Surrogate-model predictions

When the S_N-Se_N complex in wurtzite AlN is calculated with surrogate HSE06, the association energy for S_N(0) + Se_N(0) → S_N–Se_N(0) is 0.29 eV.
When Cl on C's site next to Ge on C's site in C (space group Fd-3m) is calculated with estimated HSE06, the binding energy (positive if they attract) (Fermi level at the valence band's top) is -0.06 eV.
We ran ML-HSE06 on a Cr_i interstitial paired with a Ni atom at an interstitial site in bixbyite In2O3 and found that its binding energy for Cr_i(+1) + Ni_i(0) → Cr_i–Ni_i(+1) is 0.42 eV.
When a Sb atom occupying a Si site beside a Ge_Si substitution in 4H-SiC is calculated with estimated HSE06, the Fermi-level-dependent binding energy at the valence band's top is -0.07 eV.
We ran ML-estimated HSE06 on C on O's site next to interstitial Cu in α-Al2O3 and found that its pair binding energy for a Fermi level at the conduction band's bottom is 0.75 eV.
We ran ML-estimated HSE06 on the nearest-neighbour configuration of one Mg atom in place of a host B atom and the Ga_B substitutional defect in bulk hexagonal BN and found that its binding energy (positive if they attract) (between neutral defects) is 0.5 eV.
When Cl on O's site next to interstitial Fe in monoclinic ZrO2 (space group P21/c) is calculated with ML-predicted HSE06, the binding energy (positive if they attract) (between neutral defects) is 0.45 eV.
When the P_Si-Na_i complex in alpha-quartz SiO2 (space group P3221) is calculated with surrogate HSE06, the binding energy of the 0 complex is 1.98 eV.